Machine-learning estimates for real and hypothetical materials (not simulated directly)

When Ti in dilute solid solution in Cu is calculated with ML-r2SCAN, the solution energy relative to the elemental solute is 0.3 eV.
We ran ML-r2SCAN on Mn in dilute solid solution in Al and found that its solution energy relative to the elemental solute is -0.6 eV.
We ran ML-r2SCAN on a dilute Ni solute in Pt in Fm-3m and found that its solution energy relative to the elemental solute is -0.4 eV.
We ran ML-r2SCAN+rVV10 on a dilute Ti solute in Bi in C2/m and found that its solution energy relative to the elemental solute is 0.8 eV.
When Y in dilute solid solution in Co in I-43m, No. 217 is calculated with ML-r2SCAN, the solution energy relative to the elemental solute is 1.4 eV.
When Ir in dilute solid solution in face-centered tetragonal In is calculated with ML-r2SCAN, the solution energy relative to the elemental solute is 0.8 eV.
When a dilute Sn solute in W in Pm-3n is calculated with ML-r2SCAN, the solution energy relative to the elemental solute is 1.6 eV.